Ta<sub>3</sub>BrI<sub>7</sub> homobilayer
functional: ML-r2SCAN+rVV10
remark: this method failed a lab check
work of separation: 0.251 J/m²